ML-DFT (r2SCAN) predicts that NaCaNdF6 (P3) (temp. 300 K) has an isotope-pure lattice thermal conductivity (LTC) of 2.39 W/(m K).

ML-DFT (r2SCAN) predicts that HgAl4O7 (C2/c) has a κL (avg., isotopically pure, 300 K, r2SCAN-BTE) of 5.9 W/(m K).

ML-DFT (r2SCAN) gives SeO3 (selenium trioxide) (P6) (temperature: 300) a κL (avg., isotopically pure, 300 K, r2SCAN-BTE) of 3.3 W/(m K).

ML-DFT (r2SCAN) predicts that HgCaO2 (R-3m) (temp. 300 K) has an isotope-pure lattice thermal conductivity (LTC) of 16.7 W/(m K).

ML-DFT (r2SCAN) gives K4HfO4 (P-1) (temperature: 300) a κL (avg., isotopically pure, 300 K, r2SCAN-BTE) of 1.36 W/(m K).

ML-DFT (r2SCAN) predicts that Mg3CdSn4O12 (R3c) (temp. 300 K) has an isotope-pure lattice thermal conductivity (LTC) of 8.0 W/(m K).

ML-DFT (r2SCAN) predicts that Rb2PbNb2O7 (P-3) (at 300 K) has an isotope-pure lattice thermal conductivity (LTC) of 1.14 W/(m K).

ML-r²SCAN+D4 gives TmScS3 (R3c) a κL (avg., isotopically pure, 300 K, r2SCAN-BTE) of 4.8 W/(m K).